| formula | symmetry | system | method | E_vac − E_VBM [eV] |
|---|---|---|---|---|
| Ba2RhF7 | P21/c | (10-2) surface, from the bulk band edges | ML-HSE06 | 7.4 |
| barium hexathiodiphosphate(IV) (Ba2P2S6) | P42/mmc | (102) surface, from the bulk band edges | ML-r2SCAN | 5.8 |
| TiPbO4 | F-43m | (110) surface, from the bulk band edges | ML-r2SCAN | 8.4 |
| Y2MgMoO6 | Pmmn | (021) surface, from the bulk band edges | ML-r2SCAN | 4.6 |
| SnSO4 | Pnma | (101) surface, from the bulk band edges | ML-HSE06 | 7.3 |
| Ba2LaGaTe5 | Cmc21 | (100) surface, from the bulk band edges | ML-r2SCAN+rVV10 | 4.7 |
| Li8Mn3Si4O15 | Cmc21 | (100) surface, from the bulk band edges | ML-HSE06 | 5.5 |
| PbSO4·H2O | C2/c | (010) surface, from the bulk band edges | ML-r2SCAN | 7.5 |
| Sr3(GaO3)As | P63/mmc | (10-11) surface, from the bulk band edges | ML-HSE06 | 3.1 |
| NaBiTeSe | F-43m | (110) surface, from the bulk band edges | ML-r2SCAN+rVV10 | 5.1 |
| Ca2AsO4 | Pbam | (041) surface, from the bulk band edges | ML-HSE06 | 4.7 |
| Zn5OS4 | I-4m2 | (1110) surface, from the bulk band edges | ML-r2SCAN | 6.2 |
| Zn2AlO2N | P42/nmc | (111) surface, from the bulk band edges | ML-r2SCAN | 5.8 |
| CaMg5S6 | C2/m | (11-1) surface, from the bulk band edges | ML-r2SCAN | 5.5 |
| Yb2(NO3)2(N2O4)·2H2O | Cmcm | (021) surface, from the bulk band edges | ML-r2SCAN+rVV10 | 7.2 |
| AgInO(SO4) | C2/c | (110) surface, from the bulk band edges | ML-r2SCAN | 7.0 |
| Cd2Si2AsSb3 | C2 | (001) surface, from the bulk band edges | ML-r2SCAN | 4.4 |
| BaYO(BiO3) | Pnma | (010) surface, from the bulk band edges | ML-r2SCAN | 4.4 |
| C18H10S2 | P21/c | (010) surface, from the bulk band edges | ML-r2SCAN | 5.1 |
| HfTi2N4 | P2/c | (10-1) surface, from the bulk band edges | ML-HSE06 | 5.1 |
| AcSc(PO4)2 | P-3m1 | (20-21) surface, from the bulk band edges | ML-r2SCAN | 7.7 |
| Cd4Te3Se | I-42m | (103) surface, from the bulk band edges | ML-HSE06 | 5.9 |
| Fe5O8 | C2/m | (111) surface, from the bulk band edges | ML-r2SCAN | 6.1 |
| C10H18N2O7Zn | P-1 | (010) surface, from the bulk band edges | ML-HSE06 | 6.7 |